# Approximate values from a learned model (not first-principles results)

We ran ML-r²SCAN+rVV10 on monoclinic PtO2(NO2)(NO3) (P21/c) and found that its formation enthalpy is -0.30 eV per atom.

We ran ML-r²SCAN+rVV10 on the (101) surface of orthorhombic indium(III) telluride (Pnma) (from the bulk band edges) and found that its ionisation energy is 5.26 eV.

We ran an ML model of a dielectric-dependent hybrid+SOC on the CaSnO3/AgSbO3 heterojunction on La0.5Y0.5ScO3(001) (remark: this method failed a lab check) and found that its barrier height for electrons going from the first layer to the second layer is -2.36 eV.

We ran ML-r2SCAN meta-GGA on orthorhombic Sr2CaPt (Pnma) and found that its plasma frequency is 1.99 eV.

When hexagonal LaFeSi (P-6m2) is calculated with ML-r2SCAN meta-GGA, the plasma frequency is 1.96 eV.

We ran an ML model of a dielectric-dependent hybrid+SOC on the KxAg1−xNbO3 (x = 0.5)/NaSbO3 heterojunction on AgTa0.75Nb0.25O3(001) (remark: this method failed a lab check) and found that its barrier height for holes going from the first layer to the second layer is 1.12 eV.

When monoclinic C10H12MnN4S6 (P21/m) is calculated with ML-r²SCAN+rVV10, the formation enthalpy is -0.05 eV per atom.

We ran ML-r²SCAN+rVV10 on amorphous Zr0.69La0.27Hf0.04O1.865 (remark: a learned potential made the glass) and found that its ΔEf is -3.72 eV per atom.